# Values estimated by a neural network for known or invented materials (not simulated directly)

ML-hybrid DFT (HSE06) run on K3SmSi2O7(10-12) slab (P63/mcm), from the bulk band edges (remark: 4f levels left out) finished: ionization energy = 5.64 eV
ML-r2SCAN+rVV10 run on AgIn2AsS2(100) slab (I-4m2), from the bulk band edges finished: ionization energy = 5.34 eV
ML-hybrid DFT (HSE06) run on H2HfSe3 (C2/m), (100) surface, from the bulk band edges finished: ionization energy = 5.82 eV
ML-hybrid DFT (HSE06) run on La3TaMn2Nb2O14(10-12) slab (P3), from the bulk band edges finished: ionization energy = 6.03 eV